Surrogate-model predictions

Compound	Method	Remark	Interfacial work of separation [J/m²]
Sm(0001) with a LaSe(100) overlayer	ML-r²SCAN+rVV10	-	1.34
Si₃Ge(112) [diamond structure (110)] with a HoRh(110) overlayer	ML-r²SCAN+rVV10	this method failed a lab check: work of separation	2.95
KO(110) with a Nb₄O₅(100) overlayer	ML-r²SCAN+rVV10	this method failed a lab check: work of separation	3.57
I-4 Zr3Te(110) on P-62m TaN(10-10)	ML-r²SCAN+rVV10	-	4.95
CuGaS₂(103) with a CoSn₂(100) overlayer	ML-r²SCAN+rVV10	this method failed a lab check: work of separation	1.12
RbI(100) with a ScAl₃(100) overlayer	ML-r²SCAN+rVV10	this method failed a lab check: work of separation	0.29
Pnma SrSnO3(010) on Fm-3m NaCl(100)	ML-r²SCAN+rVV10	-	1.09
InGaN₂(100) [wurtzite (11-20)] with a TiIr₃(110) overlayer	ML-r²SCAN+rVV10	this method failed a lab check: work of separation	2.71